rhombohedral Sc7CI12 (R3) by ML-r2SCAN+rVV10 → effective hole mass along the crystallographic c axis 5.2 m₀
rhombohedral yttrium fluoride (YF3) (R-3c) by ML-r2SCAN meta-GGA → c-axis electron effective mass 0.65 m₀